Q: What does ML-r2SCAN+rVV10 with HSE06 band edges give for Pnma SrSnO3(010) on P-4m2 AlInAs2(001) [zincblende (100)]?
A: The valence band offset E_v(film) − E_v(substrate) is -2.06 eV.

Q: What does ML-r2SCAN+rVV10 with HSE06 band edges give for lanthanum yttrium oxide (100) (Pnma) with a barium fluoride (110) (Fm3̄m) overlayer?
A: The valence band offset E_v(film) − E_v(substrate) is -3.45 eV.

Task: estimate the ML-r2SCAN+rVV10 with HSE06 band edges result for zinc selenide (111)B (F4̄3m) with a Ca₂ZnN₂(001) (I4/mmm) overlayer, lattice match 2.
Answer: valence band offset E_v(film) − E_v(substrate) 1.12 eV

Task: estimate the ML-r2SCAN+rVV10 with HSE06 band edges result for CuRhO₂(011̄2) (R3̄m) with a boron phosphide (110) (F4̄3m) overlayer.
Answer: valence band offset E_v(film) − E_v(substrate) 0.40 eV

Task: estimate the ML-r2SCAN+rVV10 with HSE06 band edges result for Cu₂HgGeS₄(001) (I4̄2m) with a barium orthostannate (001) (I4/mmm) overlayer.
Answer: valence band offset E_v(film) − E_v(substrate) -1.38 eV

Q: What does ML-r2SCAN+rVV10 with HSE06 band edges give for AlGaAs₂(100) (P4̄m2) [zincblende (110)] with a barium fluoride (111) (Fm3̄m) overlayer, lattice match 2?
A: The valence band offset E_v(film) − E_v(substrate) is -5.73 eV.

Q: What does ML-r2SCAN+rVV10 with HSE06 band edges give for P63/mmc Zr2N2S(0001) on R-3m NaScO2(0001)?
A: The valence band offset E_v(film) − E_v(substrate) is -0.71 eV.

Task: estimate the ML-r2SCAN+rVV10 with HSE06 band edges result for tin dioxide (101) (P4₂/mnm) with a thallium fluoroberyllate (001) (Pnma) overlayer, lattice match 2.
Answer: valence band offset E_v(film) − E_v(substrate) 0.30 eV

Q: What does ML-r2SCAN+rVV10 with HSE06 band edges give for lead iodide (0001) (P6₃mc) with a bismuth tantalate (010) (Pnna) overlayer?
A: The valence band offset E_v(film) − E_v(substrate) is 0.62 eV.

Task: estimate the ML-r2SCAN+rVV10 with HSE06 band edges result for Fm-3m NaF(100) on Pbam PbZrO3(001).
Answer: valence band offset E_v(film) − E_v(substrate) -3.47 eV

Task: estimate the ML-r2SCAN+rVV10 with HSE06 band edges result for P-3m1 La2O3(0001) on P63mc PbI2(0001) [4H polytype].
Answer: valence band offset E_v(film) − E_v(substrate) 0.30 eV

Q: What does ML-r2SCAN+rVV10 with HSE06 band edges give for I4/mmm Ba2PbO4(001) on I-42d CuGaS2(101)?
A: The valence band offset E_v(film) − E_v(substrate) is -1.22 eV.

Q: What does ML-r2SCAN+rVV10 with HSE06 band edges give for hafnium oxide (110) (Fm3̄m) with a CdZnTe₂(112) (P4̄m2) [zincblende (110)] overlayer?
A: The valence band offset E_v(film) − E_v(substrate) is 2.79 eV.

Task: estimate the ML-r2SCAN+rVV10 with HSE06 band edges result for lead titanate (110) (Pm3̄m) with a lead sesquioxide (100) (P2₁/c) overlayer.
Answer: valence band offset E_v(film) − E_v(substrate) -0.06 eV

Q: What does ML-r2SCAN+rVV10 with HSE06 band edges give for Si₃Ge(110) (P4̄m2) [diamond structure (100)] with an antimony selenide (100) (Pnma) overlayer?
A: The valence band offset E_v(film) − E_v(substrate) is -0.50 eV.

Task: estimate the ML-r2SCAN+rVV10 with HSE06 band edges result for P2/c MgWO4(010) on R-3c AlF3(01-12).
Answer: valence band offset E_v(film) − E_v(substrate) 3.04 eV